Estimates for ideal, clean interfaces

* L12 TmIn3 (110)/tetragonal Ta2Se (001): estimated r2SCAN+rVV10 work of separation 0.87 J/m²
* anosovite-type Ta3N5 (001)/rhombohedral RbNdSe2 (0001): estimated r2SCAN+rVV10 work of separation 0.54 J/m²
* monoclinic HgCdO2 (100)/tetragonal SnO2 (110): estimated r2SCAN+rVV10 work of separation 0.98 J/m²
* tetragonal Pt2Si (112)/orthorhombic SrSnO3 (001): estimated r2SCAN+rVV10 (remark: this method failed a lab check: work of separation) work of separation 1.81 J/m²
* Im-3m Mo(111) on P6/mmm TaB2(0001): estimated r2SCAN+rVV10 work of separation 4.65 J/m²
* Cmcm Fe3Al2Si4(001) on Im-3m Li(100): estimated r2SCAN+rVV10 work of separation 2.3 J/m²
* P63/mmc Tc(0001) on P63/mmc PtSb(10-10): estimated r2SCAN+rVV10 work of separation 2.37 J/m²
* cubic HfRu (110)/tetragonal WSi2 (110): estimated r2SCAN+rVV10 work of separation 4.36 J/m²
* P-31m CaSb2O6(11-20) on P63mc BeO(10-10): estimated r2SCAN+rVV10 work of separation 1.56 J/m²
* Fm-3m Pd(111) on I-42d CuPN2(110): estimated r2SCAN+rVV10 (remark: this method failed a lab check: work of separation) work of separation 2.41 J/m²
* orthorhombic ZnSiN2 (010)/rhombohedral CaCN2 (01-12): estimated r2SCAN+rVV10 work of separation 1.28 J/m²
* Fm-3m Rh(111) on Fm-3m Cu(110): estimated r2SCAN+rVV10 work of separation 3.74 J/m²
* I-42d CuGaS2(101) on P21/m ZrSe3(001): estimated r2SCAN+rVV10 work of separation 0.31 J/m²
* R-3m Ca2AsI(0001) on R-3m B(10-11): estimated r2SCAN+rVV10 work of separation 0.54 J/m²
* rhombohedral NaTmS2 (10-14)/cubic CoAl2O4 (100): estimated r2SCAN+rVV10 work of separation 1.48 J/m²
* body-centered cubic Ra (110)/pyrochlore Lu2Sn2O7 (110): estimated r2SCAN+rVV10 (remark: this method failed a lab check: work of separation) work of separation 1.77 J/m²
* hexagonal Zr (10-10)/tetragonal BaTe2 (112): estimated r2SCAN+rVV10 (remark: this method failed a lab check: work of separation) work of separation 2.05 J/m²
* cubic ZrRh3 (100)/body-centered cubic Li (100): estimated r2SCAN+rVV10 work of separation 2.92 J/m²
* hexagonal Zn (10-10)/cubic V3Ge (100): estimated r2SCAN+rVV10 work of separation 2.93 J/m²
* TeO2 (101)–Al3Sc (111) interface: estimated r2SCAN+rVV10 (remark: this method failed a lab check: a work of adhesion's change between two substrates) work of separation 2.15 J/m²
* cubic TiC (100)/rhombohedral RbSmS2 (10-14): estimated r2SCAN+rVV10 (remark: this method failed a lab check: work of separation) work of separation 0.73 J/m²
* Ti-terminated CaTiO3 (010)–CuZn (110) interface: estimated r2SCAN+rVV10 (remark: this method failed a lab check: a work of adhesion's change between two substrates) work of separation 0.91 J/m²
* fcc Cu (110)/orthorhombic Ni2Si (100): estimated r2SCAN+rVV10 work of separation 3.97 J/m²
* P63/mmc Zr(0001) on Cmcm HfGe2(021): estimated r2SCAN+rVV10 work of separation 3.32 J/m²
* Pm-3m TbMg(111) on Fm-3m Ag(111): estimated r2SCAN+rVV10 work of separation 2.14 J/m²
* orthorhombic Cu2SnTe3 (101)/hexagonal Ru7B3 (0001): estimated r2SCAN+rVV10 work of separation 2.99 J/m²
* I4/mcm Ta5Ge3(110) on I4/mmm KrF2(101): estimated r2SCAN+rVV10 (remark: this method failed a lab check: work of separation) work of separation 7.1 J/m²
* hexagonal HfB2 (10-11)/tetragonal Ni3P (101): estimated r2SCAN+rVV10 work of separation 4.02 J/m²
* rhombohedral MgB9N (0001)/hexagonal MoSe2 (0001): estimated r2SCAN+rVV10 work of separation 0.47 J/m²
* Pm-3m LaAlO3(110) on R-3c Ga2O3(01-12): estimated r2SCAN+rVV10 work of separation 1.43 J/m²
* hexagonal close-packed Os (0001)/cubic GaAs (100): estimated r2SCAN+rVV10 (remark: this method failed a lab check: work of separation) work of separation 3.05 J/m²
* Al(001) on Sr-ended SrHfO3(101) (orthorhombic perovskite structure): estimated r2SCAN+rVV10 (remark: this method failed a lab check: a work of adhesion's change between two substrates) work of separation 1.08 J/m²